These calculated values have been blurred a little, so none is exact

compound & symmetry & case & functional & remark & result \\
\hline
2H-WS2 & P63/mmc & vacancy of W next to a vacancy of W & approximate hybrid DFT (HSE06) & - & complex binding energy for neutral defects (positive means attraction) 3.3 eV \\
CdTe & - & complex formed by substitutional Na on the Cd site and a Te vacancy defect & approximate hybrid DFT (HSE06) & - & trap level Et − Ev (+/-) 1.14 eV \\
LaAlO3 & R-3c & Ti interstitial migration, rhombohedral, +4 charge state & approximate DFT (r2SCAN) & In r2SCAN a form with the displaced host atom further from the guest, or the host further rearranged, lies up to 0.3 eV below the lowest compact form & 3D migration energy barrier Em 2.41 eV \\
sinoite (Si2N2O) & - & complex formed by substitutional C on the N site and substitutional C on the N site & approximate hybrid DFT (HSE06) & - & complex binding energy for C_N⁻ + C_N⁻ -> (C_N–C_N)²⁻ (positive means attraction) -1.18 eV \\
anatase TiO2 & I4_1/amd & complex formed by a Ti vacancy defect and the H interstitial & approximate hybrid DFT (HSE06) & the host may rearrange around v_Ti–H_i(0); the host may rearrange around v_Ti(0) & complex binding energy for neutral defects (positive means attraction) 2.42 eV \\
SiC & P63mc & Ga migration by the vacancy mechanism, 4H, on Si's site, paired with a vacancy of Si, charge -1, unpaired electrons: 2 & approximate DFT (r2SCAN) & - & barrier to migration along the (0 0 1) plane 4.47 eV \\
TiSi2 & Fddd & v_Ti-mediated Au_Ti diffusion, C54 & approximate DFT (r2SCAN) & - & migration energy along [0 1 1] 4.76 eV \\
Sc2O3 & Ia-3 & Ga migration by the interstitial mechanism, bixbyite, charge +1 & approximate hybrid DFT (HSE06) & - & 3D migration energy barrier Em 0.95 eV \\